ML-r2SCAN with HSE06 band edges gives N$_{S}$ in orthorhombic Mg$_5$Se$_4$S (space group Immm, #71) (remark: further charges may be stable) a transition level above valence band (0/-1) of 0.15 eV.
ML-HSE06 predicts that Li$_{Zn}$ in orthorhombic Mg$_2$ZnSeS$_2$ (space group Cmc2$_1$, #36) (remark: further charges may be stable) has a transition level above valence band (0/-1) of 0.68 eV.
ML-DD-RSH-CAM predicts that N on S's site in SrLaAgSe2S (space group Cmcm) (remark: further charges may be stable) has a transition level above valence band (0/-1) of 0.63 eV.
ML-r2SCAN with HSE06 band edges gives Cu vacancy in Cu2GaAsO4 (space group P-3m1) (remark: further charges may be stable) a transition level above valence band (0/-1) of 0.11 eV.
ML-r2SCAN with HSE06 band edges predicts that Na$_{V}$ in orthorhombic TaVO$_5$ (space group Cmcm, #63) (remark: further charges may be stable) has a transition level above valence band (0/-1) of 1.84 eV.
ML-r2SCAN+rVV10 with HSE06 band edges predicts that N on Se's site in MoSe2 (space group R3m) (remark: further charges may be stable) has a transition level above valence band (0/-1) of 0.19 eV.
ML-r2SCAN with HSE06 band edges predicts that Mg$_{Ga}$ in cubic gallium arsenide (GaAs) (space group F$\bar{4}$3m, #216) (remark: further charges may be stable) has a transition level above valence band (0/-1) of 0.02 eV.
ML-HSE06 gives Pm$_{Mo}$ in monoclinic Ga$_2$MoSe$_4$S (space group Pm, #6) (remark: further charges may be stable; 4f levels left out) a transition level above valence band (0/-1) of 0.25 eV.
ML-HSE06 gives Sr$_{Ag}$ in orthorhombic AgSn$_2$PS$_4$ (space group Pmn2$_1$, #31) (remark: further charges may be stable) a transition level above valence band (0/-1) of 1.58 eV.
ML-r2SCAN with HSE06 band edges gives Al on Hf's site in Hf3SiO8 (space group I-42m) (remark: further charges may be stable) a transition level above valence band (0/-1) of 0.96 eV.
ML-HSE06 predicts that B$_{As}$ in tetragonal zinc diarsenide (ZnAs$_2$) (space group P4$_3$2$_1$2, #96) (remark: further charges may be stable) has a transition level above valence band (0/-1) of 0.48 eV.
ML-HSE06 gives O$_{N}$ in monoclinic Ca$_5$Sn$_2$N$_6$ (space group C2/m, #12) (remark: further charges may be stable) a transition level above valence band (0/-1) of 2.07 eV.